* SrV2O6(110) surface (#15): ML-r2SCAN+rVV10 ionization energy 7.7 eV
* La2Tl4Cl5F5(10-1) surface (#12): ML-r2SCAN+rVV10 ionization energy 6.5 eV
* Mg2InSbN4 (Pmn21), (010) surface: ML-r2SCAN meta-GGA ionization energy 5.1 eV
* BeZn8Hg7S16 (Cm), (010) surface: ML-r2SCAN+rVV10 ionization energy 6.1 eV